Rough figures, taken from calculations and perturbed at random

Formula; Space group; System; Functional; Remark; Result
4H-SiC; -; O-on-C substitution adjacent to Mg on the Si sublattice; approximate HSE06; -; binding energy of the pair in charge state 0 3.78 eV
beta-Si3N4; -; complex of P substituting for Si and the Mg-on-Si substitution at nearest-neighbour separation; approximate HSE06; -; charge-neutral pair binding energy 4.87 eV
HfO2; Pca21; Sc on Hf's site next to Ta on Hf's site; approximate HSE06; "some electrons of Sc_Hf–Ta_Hf(-5) may be the host's own; Sc_Hf–Ta_Hf(-5) may not be converged; some electrons of Ta_Hf(-4) may be the host's own"; charge-conserving binding energy for Sc_Hf(-1) + Ta_Hf(-4) → Sc_Hf–Ta_Hf(-5) -0.33 eV
wurtzite GaN; -; 1NN complex of the C_N substitutional defect with F at a site normally held by N; approximate HSE06; -; binding energy for all-neutral constituents 2.38 eV
monoclinic ZrO2; -; Ti-on-Zr substitution paired with an empty O lattice site at nearest-neighbour distance; approximate HSE06; the host may rearrange around Ti_Zr(+2); binding energy (positive if they attract) (Fermi level at the host's own trapped hole's level) 0.31 eV
monoclinic Ga2O3; -; Zn substituting for Ga with substitutional C on the O site as its nearest neighbour; approximate HSE06; -; binding energy (attraction positive) for C_O(+1) + Zn_Ga(-1) → C_O–Zn_Ga(0) 0.77 eV
crystalline InGaZnO4, with Ga and Zn ordered in rows; -; Si in place of one Ga atom next to a Si_Ga substitution; approximate HSE06; -; binding energy (positive if they attract) (Si_Ga(+1) + Si_Ga(+1) → Si_Ga–Si_Ga(+2)) -0.25 eV
diamond; -; S on C's site next to a vacancy of C; approximate HSE06; -; energy lowering upon pairing, S_C(0) + v_C(-1) → S_C–v_C(-1) 9.35 eV